Estimates, from a fitted model

Columns: ML-estimated lattice constant a [nm]; ML-estimated atomic volume [Å³]
Ti3Si0.71Ge0.29C2 [No. 194] = 0.3085, 12.1
H6C3Cl3N2 [No. 161] = 0.886, 12.5
Sb2ZnTmAg [No. 164] = 0.4511, 24
DyNO4 [No. 225] = 0.674, 11.9
Ba3Mo2O9 [No. 167] = 0.940, 15.0
NdYbPb [P-6m2] = 0.4854, 31
In1.84Al0.04Sb0.112S3 [No. 164] = 0.5675, 23
Ge3Ru5 [No. 193] = 0.721, 14.0
Lu(NiGe)6 [No. 191] = 0.5675, 13.7
SrHo2PdO5 [No. 127] = 0.674, 13.2
HfCuSnAs [P4/nmm] = 0.3893, 18.2
Dy1.75Tb0.25Hf2O7 [No. 227] = 1.007, 13.1
Pr0.98Nd0.02 [No. 194] = 0.3971, 35
MnV4Zn3O12 [No. 204] = 0.790, 10.6
BaPr0.85Sm0.15FeCuO5.15 [No. 123] = 0.3902, 13.0
Cs1.8Rb0.2EuTa5O15 [No. 127] = 0.872, 14.6
Ho5Sc24 [I-43m] = 0.4352, 26
Hg41Ir8 [No. 148] = 0.940, 22
LaO0.67F0.33BiSe2 [P4/nmm] = 0.4132, 25
YbAl8Cr4 [I4/mmm] = 0.794, 15.8
K0.225Na0.525CoO2 [No. 194] = 0.3962, 11.4
KGaCr4Se8 [No. 216] = 1.088, 22
SrY4 [No. 194] = 0.5484, 37
RbReS4 [No. 88] = 0.819, 28